These calculated values have been blurred a little, so none is exact.

The short answer is that the approximate HSE06 hybrid DFT complex binding energy (positive = bound) for neutral defects for a pair made of an Y dopant on an Al site and a N dopant on an O site (YAl–NO) in alpha-Al2O3 is about 0.18 eV.
Applied to Li on Al's site next to Li on Al's site in wurtzite AlN (P63mc) (remark: the host may rearrange around Li_Al–Li_Al(0); Li_Al–Li_Al can rearrange into a lower defect), approximate HSE06 hybrid DFT gives the complex binding energy (positive = bound) for neutral defects as 1.52 eV.
The approximate HSE06 hybrid DFT value of the complex binding energy (positive = bound) for neutral defects for a pair made of a H interstitial and a vacancy on the Mg sublattice (H_i–V_Mg) in MgO is 7.36 eV.
Within approximate HSE06 hybrid DFT, the complex binding energy (positive = bound) for neutral defects for a pair made of a Ca dopant on an Al site and a Ca dopant on an Al site (CaAl–CaAl) in α-Al2O3 (R-3c) comes to about 0.9 eV.
In the case of a pair made of a N antisite on the O site and a B dopant on a Si site (NO–BSi) in sinoite (Si2N2O), the complex binding energy (positive = bound) for neutral defects from approximate HSE06 hybrid DFT is about 1.2 eV.
Turning to a pair made of a Zr dopant on an In site and a Mg dopant on an In site (ZrIn–MgIn) in bixbyite In2O3 (Ia-3), the approximate HSE06 hybrid DFT complex binding energy (positive = bound) for neutral defects amounts to about 2.2 eV.
According to approximate HSE06 hybrid DFT, the complex binding energy (positive = bound) for neutral defects for a pair made of a native O interstitial and a Hf dopant on a Si site (O_i–Hf_Si) in alpha-quartz SiO2 equals 0.16 eV.
Entry for a pair made of an O interstitial and a substitutional S dopant (O_i–S_Si) in Si: approximate HSE06 hybrid DFT complex binding energy (positive = bound) for neutral defects = 0.78 eV.
Turning to a pair made of a F interstitial and a F interstitial (F_i–F_i) in Si, the approximate HSE06 hybrid DFT complex binding energy (positive = bound) for neutral defects amounts to about 2.66 eV.
Within the approximate HSE06 hybrid DFT approximation, the complex binding energy (positive = bound) for neutral defects for N on C's site next to N on C's site in 3C-SiC (F-43m) takes the value about -0.6 eV.
The short answer is that the approximate HSE06 hybrid DFT complex binding energy (positive = bound) for neutral defects for a pair made of a Hf dopant on an Al site and a F dopant on an O site (HfAl–FO) in theta-Al2O3 is 1.5 eV.
Question: For a pair made of a S dopant on a N site and a Mg dopant on an Al site (SN–MgAl) in AlN, what is the complex binding energy (positive = bound) for neutral defects in approximate HSE06 hybrid DFT? Answer: about 5.35 eV.
For La on Hf's site next to Sn on Hf's site in monoclinic HfO2 (P21/c), we find the approximate HSE06 hybrid DFT complex binding energy (positive = bound) for neutral defects to be 0.66 eV.
